Estimates, from a fitted model

For each compound: ML-estimated forbidden gap [electronvolts]; ML-estimated bulk modulus [gigapascals]; ML-estimated formation enthalpy [eV atom⁻¹]
Ir$_{15}$Si$_{26}$: 1.06 210 -0.58
CuAl0.1Ga0.9Se2: 1.76 69 -0.60
SrNi$_{3}$Ti$_{4}$O$_{12}$: 2.23 200 -2.71
CsAsSnS$_{5}$: 2.26 17 -0.62
Na2(N3)I: 4.50 19 -0.43
LiNb0.94Ta0.06Y0.0076O3: 3.85 120 -2.80
Al$_{0.1}$Cd$_{0.9}$O: 2.70 140 -1.54
Ag3AsSe2.95S0.05: 1.82 26 -0.14